According to ML-r2SCAN+rVV10, the Ta$_2$PdTe$_6$ bilayer (remark: this method failed a lab check) has a work of adhesion of 0.352 J/m^2.
At the ML-r2SCAN+rVV10 level, the Li$_2$Pb(OH)$_6$ bilayer (remark: this method failed a lab check) shows a work of adhesion of 0.509 J/m^2.